# Machine-learning estimates for known or invented materials (not calculations)

We ran ML-r²SCAN+rVV10 with HSE06 band edges on a nickel-for-indium substitution (Ni_In) in scandium indium selenide (ScInSe2) (space group R3m) (in the growth regime where the defect forms most readily) (remark: further charges may be stable) and found that its ΔHf (EF = E_VBM + Eg/2) is 1.1 eV.
We ran ML-r²SCAN with HSE06 band edges on C on O's site in Y4Th3O12 (space group P-1) (in the growth that favours it most) (remark: further charges may be stable) and found that its ΔHf (EF = E_VBM + Eg/2) is 3.2 eV.
We ran ML-r²SCAN with HSE06 band edges on interstitial S in MgCd2SeS2 (space group P-1) (in the growth that favours it most) (remark: further charges may be stable) and found that its ΔHf (EF = E_VBM + Eg/2) is 1.5 eV.
When Mg on Na's site in FrNa2Sb (space group Fm-3m) (in the growth that favours it most) is calculated with ML-r²SCAN+rVV10 with HSE06 band edges (remark: further charges may be stable), the ΔHf (EF = E_VBM + Eg/2) is 0.2 eV.
We ran an ML model of the study of a defect (r²SCAN+rVV10, against HSE06's band edges, with one trapped carrier's self-interaction removed) on a bismuth-for-titanium substitution (Bi_Ti) in zirconium titanium beryllium nitride (ZrTiBe10N8) (space group C2) (remark: further charges may be stable) and found that its ΔEf of the defect at midgap under optimal growth conditions for its formation is 5.2 eV.
When hydrogen at an interstitial site (H_i) in lithium tetrachloroaluminate (space group P2_1/c) is calculated with an ML model of the study of a defect (r²SCAN, against HSE06's band edges) (remark: further charges may be stable), the ΔEf of the defect at midgap under optimal growth conditions for its formation is 2.2 eV.
When a niobium-for-nitrogen substitution (Nb_N) in C4H6N2O6 (space group P-1) (in the growth regime where the defect forms most readily) is calculated with ML-r²SCAN with HSE06 band edges (remark: further charges may be stable), the ΔHf (EF = E_VBM + Eg/2) is 4.6 eV.
When a strontium-on-lead antisite defect (Sr_Pb) in strontium lead oxide (Sr6PbO8) (space group Fm-3m) (in the growth regime where the defect forms most readily) is calculated with ML-r²SCAN with HSE06 band edges (remark: further charges may be stable), the ΔHf (EF = E_VBM + Eg/2) is 2.5 eV.
When interstitial fluorine (F_i) in lithium lutetium fluoride (space group P-42c) (in the growth regime where the defect forms most readily) is calculated with ML-r²SCAN with HSE06 band edges (remark: further charges may be stable), the ΔHf (EF = E_VBM + Eg/2) is -0.3 eV.
When hydrogen at an interstitial site (H_i) in indium aluminum antimonide (In7AlSb8) (space group F-43m) is calculated with an ML model of the study of a defect (r²SCAN+rVV10, against HSE06's band edges) (remark: further charges may be stable), the ΔEf of the defect at midgap under optimal growth conditions for its formation is 1.8 eV.
We ran ML-r²SCAN+rVV10 with HSE06 band edges on interstitial S in Gd(SH)2Br (space group P21/m) (in the growth that favours it most) (remark: further charges may be stable) and found that its ΔHf (EF = E_VBM + Eg/2) is 1.3 eV.
We ran ML-r²SCAN with HSE06 band edges on interstitial H in Be2Si2AsP3 (space group C2) (in the growth that favours it most) (remark: further charges may be stable) and found that its ΔHf (EF = E_VBM + Eg/2) is 1.9 eV.
We ran ML-r²SCAN+rVV10 with HSE06 band edges on a selenium-on-yttrium antisite defect (Se_Y) in yttrium niobium selenide (YNb3Se6) (space group P6_322) (in the growth regime where the defect forms most readily) (remark: further charges may be stable) and found that its ΔHf (EF = E_VBM + Eg/2) is 1.8 eV.
We ran an ML model of the study of a defect (r²SCAN+rVV10, against HSE06's band edges) on an antimony-for-sulfur substitution (Sb_S) in tungsten disulfide (space group P6_3/mmc) (remark: further charges may be stable) and found that its ΔEf of the defect at midgap under optimal growth conditions for its formation is 0.9 eV.
When a tin-for-selenium substitution (Sn_Se) in RbBSe3 (space group P2_1/c) (in the growth regime where the defect forms most readily) is calculated with ML-r²SCAN+rVV10 with HSE06 band edges (remark: further charges may be stable), the ΔHf (EF = E_VBM + Eg/2) is 2.0 eV.
We ran ML-r²SCAN with HSE06 band edges on a vacant zirconium site (Va_Zr) in iron zirconium sulfide (FeZr2S4) (space group Cm) (in the growth regime where the defect forms most readily) (remark: further charges may be stable) and found that its ΔHf (EF = E_VBM + Eg/2) is 1.6 eV.
We ran ML-r²SCAN+rVV10 with HSE06 band edges on interstitial Ba in SrCa2Se3 (space group P-3m1) (in the growth that favours it most) (remark: further charges may be stable) and found that its ΔHf (EF = E_VBM + Eg/2) is 3.3 eV.
When a potassium-for-barium substitution (K_Ba) in barium zinc oxide (Ba3ZnO4) (space group R-3c) is calculated with an ML model of the study of a defect (r²SCAN, against HSE06's band edges, with one trapped carrier's self-interaction removed) (remark: further charges may be stable), the ΔEf of the defect at midgap under optimal growth conditions for its formation is -0.7 eV.
When a gold-for-sulfur substitution (Au_S) in Ga2Zn3CdAg2S8 (space group P1) (in the growth regime where the defect forms most readily) is calculated with ML-r²SCAN with HSE06 band edges (remark: further charges may be stable), the ΔHf (EF = E_VBM + Eg/2) is 2.0 eV.
We ran ML-r²SCAN with HSE06 band edges on Ca on Ag's site in CaAgAs (space group P63/mmc) (in the growth that favours it most) (remark: further charges may be stable) and found that its ΔHf (EF = E_VBM + Eg/2) is 1.7 eV.
When a nitrogen-for-oxygen substitution (N_O) in Ba2P2TeO9 (space group P-1) (in the growth regime where the defect forms most readily) is calculated with ML-r²SCAN with HSE06 band edges (remark: further charges may be stable), the ΔHf (EF = E_VBM + Eg/2) is 3.1 eV.
We ran ML-r²SCAN with HSE06 band edges on a carbon-for-oxygen substitution (C_O) in barium phosphate (space group R-3m) (in the growth regime where the defect forms most readily) (remark: further charges may be stable) and found that its ΔHf (EF = E_VBM + Eg/2) is 3.8 eV.
We ran ML-r²SCAN+rVV10 with HSE06 band edges on interstitial sulfur (S_i) in In7AlTe4S8 (space group P-1) (in the growth regime where the defect forms most readily) (remark: further charges may be stable) and found that its ΔHf (EF = E_VBM + Eg/2) is 1.2 eV.
We ran ML-r²SCAN+rVV10 with HSE06 band edges on an iodine-for-selenium substitution (I_Se) in bismuth selenide (space group R-3m) (in the growth regime where the defect forms most readily) (remark: further charges may be stable) and found that its ΔHf (EF = E_VBM + Eg/2) is 0.5 eV.